Q: What does ML-r2SCAN give for the (100) surface of Mg3TaPt4 (P4/mmm)?
A: The work function is 4.16 eV.

Q: What does ML-r2SCAN+rVV10 give for Si0.46La0.44Bi0.1O1.73 glass (remark: a learned potential made the glass)?
A: The Young's modulus E is 72 GPa.